These calculated values have been blurred a little, so none is exact

approximate HSE06 gives S substituting for C with N at a site normally held by C as its nearest neighbour in 4H-SiC a transition level for +2/+1 relative to the VBM of 1.61 eV.
approximate r2SCAN predicts that migration of interstitial tin in HfO2 (space group P21/c) (monoclinic, charge +4) has a migration barrier (within the (-1 0 2) plane) of 2.63 eV.
approximate HSE06 predicts that a complex of Hf substituting for Al and Hf substituting for Al in α-Al2O3 (space group R-3c) has a ε(0/-1) above the valence band maximum of 6.67 eV.
approximate HSE06 gives one P atom in place of a host N atom paired with one N atom in an interstitial position at nearest-neighbour distance in wurtzite GaN (space group P63mc) (remark: P_N–N_i(+3) has rearranged away from the named sites) a binding energy of the complex formed via P_N(+1) + N_i(+2) → P_N–N_i(+3) of 2.98 eV.